crystal & functional & remark & work of separation [J m-2] \\
\hline
Nb$_{3}$Te(110) (Pm$\bar{3}$n)/SrAgP(0001) (P6$_{3}$/mmc) stack & ML-r2SCAN+rVV10 & this method failed a lab check & 2.43 \\
YSe(100) (Fm$\bar{3}$m)/AlGaN$_{2}$(100) (Pmc2$_{1}$) [wurtzite (11-20)] stack & ML-r2SCAN+rVV10 & this method failed a lab check & 1.57 \\
RuO$_{2}$(100) (P4$_{2}$/mnm)/TbPO$_{4}$(100) (I4$_{1}$/amd) stack & ML-r2SCAN+rVV10 & this method failed a lab check & 1.08 \\
Ga$_{2}$AsP(100) (P$\bar{4}$m2) [zincblende (110)]/ScPdSb(110) (F$\bar{4}$3m) stack & ML-r2SCAN+rVV10 & this method failed a lab check & 1.31 \\